Surrogate-model predictions for known or invented materials (not first-principles results).

TaAs(001) contact to MoO3(100) by ML-r2SCAN+rVV10 with HSE06 band edges (remark: this method failed a lab check) -> n-type SBH 0.2 eV